Learned estimates of DFT results for materials that may not exist (not simulated directly):

ErGa2 on c-BN(001) / ML-r2SCAN with HSE06 band edges (remark: this method failed a lab check; 4f levels left out) / electron barrier: 3.12 eV
Au3Cu/GaAs(001) Schottky junction / ML-r2SCAN with HSE06 band edges (remark: this method failed a lab check) / electron barrier: 0.78 eV
Ti3Rh5 on Ga2AsP(001) / ML-r2SCAN with HSE06 band edges (remark: this method failed a lab check) / electron barrier: 1.00 eV
Y5Ge3/3C-SiC(110) Schottky junction / ML-r2SCAN with HSE06 band edges (remark: this method failed a lab check) / electron barrier: 0.58 eV
ScRh3/GaP(001) Schottky junction / ML-r2SCAN with HSE06 band edges (remark: this method failed a lab check) / electron barrier: 1.02 eV
Hf3Ge2/diamond(111) Schottky junction / ML-r2SCAN with HSE06 band edges (remark: this method failed a lab check) / electron barrier: 4.05 eV
TaS2/c-BN(110) Schottky junction / ML-r2SCAN with HSE06 band edges (remark: this method failed a lab check) / electron barrier: 3.38 eV
TaIr/ZnO(0001) Schottky junction / ML-r2SCAN with HSE06 band edges (remark: this method failed a lab check) / electron barrier: -0.61 eV
Re2P on F-terminated diamond(110) / ML-r2SCAN with HSE06 band edges (remark: this method failed a lab check) / electron barrier: 1.25 eV
LaCu2/c-BN(001) Schottky junction / ML-r2SCAN with HSE06 band edges (remark: this method failed a lab check) / electron barrier: 3.59 eV
Zr3In on diamond(110) / ML-r2SCAN with HSE06 band edges (remark: this method failed a lab check) / electron barrier: 4.36 eV
Lu5Si3/Si(110) Schottky junction, with interfacial As / ML-r2SCAN with HSE06 band edges (remark: this method failed a lab check) / electron barrier: 0.27 eV
ScPd/β-Ga2O3(-201) Schottky junction / ML-r2SCAN with HSE06 band edges (remark: this method failed a lab check) / electron barrier: -0.28 eV
Pt5Ga3/AlN(10-10) Schottky junction / ML-r2SCAN with HSE06 band edges (remark: this method failed a lab check) / electron barrier: 2.96 eV
HfW2/AlGaN2(0001) Schottky junction / ML-r2SCAN with HSE06 band edges (remark: this method failed a lab check) / electron barrier: 1.14 eV
ErGa3/AlN(0001) Schottky junction / ML-r2SCAN with HSE06 band edges (remark: this method failed a lab check; 4f levels left out) / electron barrier: 2.28 eV